Task: estimate the ML-r²SCAN with HSE06 band edges result for the La5Si3/4H-SiC(0001) contact (remark: this method failed a lab check).
Answer: electron barrier 1.06 eV

Task: estimate the ML-r²SCAN+rVV10 with HSE06 band edges result for I41/amd Sn(100) on P-3m1 MgI2(0001), fit 2 (remark: this method failed a lab check).
Answer: electron barrier 1.42 eV

Q: What does ML-r²SCAN+rVV10 give for bilayer InTe3 (remark: this method failed a lab check)?
A: The work of separation is 0.363 J/m².

Q: What does ML-r²SCAN with hybrid band edges give for an a-Hf0.7Al0.3O1.13N0.48/Ge7Sn stack (remark: a learned potential made the glass; this method failed a lab check)?
A: The electron barrier is 2.55 eV.